Properties predicted by machine learning for materials that may not exist

ML-r²SCAN gives a (011)-oriented surface of Sr3Ba2Sn2 (space group Immm, orthorhombic) a work function of 2.41 eV.

ML-r²SCAN gives the (110) surface of Sr2Ir2GaSi (space group P4mm) a work function of 2.96 eV.

ML-r2SCAN+rVV10 gives the (0001) surface of Mo4C (space group P3) a work function of 4.84 eV.

ML-r²SCAN gives a (10-10)-oriented surface of CrNiC (space group P6_3, hexagonal) a work function of 4.52 eV.

ML-r2SCAN+rVV10 gives the (310) surface of CoSi (space group Pm-3m) a work function of 4.79 eV.

ML-r²SCAN predicts that a (001)-oriented surface of HfAm2O (space group Pnna, orthorhombic) has a work function of 2.74 eV.

ML-r²SCAN gives the (11-20) surface of Hf2AlC (space group P-3m1) a work function of 3.53 eV.

ML-r2SCAN+rVV10 predicts that a (20-21)-oriented surface of YSc2ZrSb2 (space group P3m1, trigonal) has a work function of 3.40 eV.